| Crystal | Symmetry | Method | Bulk modulus [GPa] |
|---|---|---|---|
| Sr$_5$Co$_7$B$_5$Ir$_5$ | I4$_1$/a, tetragonal | ML-DFT (r2SCAN) | 121 |
| TiTaN | C2/m, monoclinic | ML-DFT (r2SCAN) | 247 |
| ScHfAs$_2$ | P6$_3$mc, hexagonal | ML-DFT (r2SCAN) | 111 |
| Li2PbMgO4 | I-4m2 | ML-DFT (r2SCAN) | 107 |